{"formula": "Hf₄Nb₂CuRh₆Au₆", "sg": "P1̄, #2", "xc": "ML-r2SCAN", "interband ε2 (2 eV)": 23.5}
{"formula": "La₃AuIn₂", "sg": "P4/mmm, #123", "xc": "ML-r2SCAN", "interband ε2 (2 eV)": 20.3}
{"formula": "Nb₂AuC", "sg": "R3̄m, #166", "xc": "ML-r2SCAN", "interband ε2 (2 eV)": 19.6}
{"formula": "Hf3CoAl3Si2", "sg": "R-3m", "xc": "ML-r2SCAN", "interband ε2 (2 eV)": 22.4}
{"formula": "Pb₈As₃PSe₄", "sg": "R3̄m, #166", "xc": "ML-r²SCAN+rVV10", "interband ε2 (2 eV)": 42.9}
{"formula": "YCu₂In₉", "sg": "I4₁/amd, #141", "xc": "ML-r2SCAN", "interband ε2 (2 eV)": 23.9}
{"formula": "Fe9IrGe2", "sg": "I4/mmm", "xc": "ML-r2SCAN", "interband ε2 (2 eV)": 20.8}
{"formula": "Tb2Zn3IrOsRh", "sg": "Fm-3m", "xc": "ML-r2SCAN", "interband ε2 (2 eV)": 19.2}